Surrogate-model predictions

Task: estimate the ML-r2SCAN+rVV10 result for Pbcn V2C(111) on P-6m2 TaN(10-10).
Answer: ideal work of separation 3.51 J/m2